Surrogate-model predictions

| Formula | System | Functional | Result |
|---|---|---|---|
| monoclinic ZrO2 | substitutional selenium on the oxygen sublattice paired with interstitial carbon | ML-estimated HSE06 | binding energy (positive if they attract) (Se_O(0) + C_i(+1) → Se_O–C_i(+1)) 0.39 eV |
| hexagonal boron nitride | pair made of a vanadium interstitial and Nb substituting for B | ML-HSE06 | binding energy (positive if they attract) (Fermi level at the valence band's top) -1.63 eV |